These calculated values have been blurred a little, so none is exact.

The approximate DFT-HSE06 functional places the transition level above valence band (0/-2) for the N-vacancy pair ($\mathrm{N_{O}}$–$\mathrm{Va_{Al}}$) in θ-alumina (remark: N_O–v_Al can rearrange into a lower defect) at 2.77 eV.
Modelling the B-Se pair ($\mathrm{B_{Ga}}$–$\mathrm{Se_{As}}$) in ZB gallium arsenide (remark: at or just beyond a band edge in HSE06) with approximate DFT-r2SCAN, one finds that the transition level above valence band (+1/0) is about 0.9 eV.
For Ta on Hf's site next to a vacancy of O in HfZrO4 (Pc, an ordered alloy), the approximate PBE0 transition level above valence band (0/-1) is about 5.34 eV.
Approximate PBE0 predicts the transition level above valence band (+1/0) for the Hf-Mg pair ($\mathrm{Hf_{Al}}$–$\mathrm{Mg_{Al}}$) in theta-alumina to be about 0.78 eV.
The table lists the approximate DFT-HSE06 transition level above valence band (0/-2) for the Si-vacancy pair ($\mathrm{Si_{Hf}}$–$\mathrm{Va_{Hf}}$) in ferroelectric orthorhombic hafnium oxide (remark: the host may rearrange around Si_Hf–v_Hf(0); the host may rearrange around Si_Hf–v_Hf(-2)) as about 1.92 eV.
Approximate DFT-r2SCAN predicts the transition level above valence band (-3/-4) for a vacancy of O next to a vacancy of Zr in HfZrO4 (Pc, an ordered alloy) to be 3.97 eV.
The short answer is that the approximate DFT-r2SCAN transition level above valence band (+5/+3) for the Al-S pair ($\mathrm{Al_{Hf}}$–$\mathrm{S_{O}}$) in monoclinic hafnium oxide (remark: the host may rearrange around Al_Hf–S_O(+5); Al_Hf–S_O(+5) may not be converged; a level of Al_Hf–S_O may be missing) is 0.4 eV.
Question: For the C-P pair ($\mathrm{C_{Si}}$–$\mathrm{P_{Si}}$) in 4H-silicon carbide, what is the transition level above valence band (+1/-1) in approximate DFT-r2SCAN? Answer: about 2.1 eV.
Next is the O-Zn pair ($\mathrm{O_{N}}$–$\mathrm{Zn_{Al}}$) in wurtzite aluminum nitride (P6$_{3}$mc, no. 186) (remark: at or just beyond a band edge in HSE06), where approximate PBE0 puts the transition level above valence band (0/-2) at 6.02 eV.
With approximate DFT-HSE06, the transition level above valence band (+1/-1) for the C-N pair ($\mathrm{C_{O}}$–$\mathrm{N_{O}}$) in monoclinic gallium oxide is 2.2 eV.
This section concerns a calcium–fluorine divacancy ($\mathrm{Va_{Ca}}$–$\mathrm{Va_{F}}$) in cubic calcium fluoride, whose transition level above valence band (0/-1) in approximate PBE0 is about 2.20 eV.
Our approximate DFT-r2SCAN estimate of the transition level above valence band (-1/-2) for N on S's site next to Ta on Mo's site in 2H-MoS2 (P63/mmc) is 0.44 eV.
The table lists the approximate DFT-HSE06 transition level above valence band (+2/0) for the As-As pair ($\mathrm{As_{Ga}}$–$\mathrm{As_{Ga}}$) in zinc blende gallium arsenide (F$\bar{4}$3m, no. 216) (remark: the host may rearrange around As_Ga–As_Ga(0)) as about 0.43 eV.
In the case of the Al-C pair ($\mathrm{Al_{Ga}}$–$\mathrm{C_{O}}$) in β-gallium oxide, the transition level above valence band (0/-1) from approximate PBE0 is 4.46 eV.
Within the approximate DFT-r2SCAN approximation, the transition level above valence band (+1/0) for Mg on Si's site next to Sc on Si's site in 4H-SiC (P63mc) takes the value -0.27 eV.
Approximate PBE0 puts the transition level above valence band (+2/+1) for the C-F pair ($\mathrm{C_{Al}}$–$\mathrm{F_{O}}$) in alpha-alumina (R$\bar{3}$c, no. 167) (remark: C_Al–F_O can rearrange into a lower defect) at 4.5 eV.
Property: transition level above valence band (+1/0); system: the Al-S pair ($\mathrm{Al_{C}}$–$\mathrm{S_{C}}$) in cubic diamond (carbon); approximate DFT-r2SCAN value: about 3.59 eV.
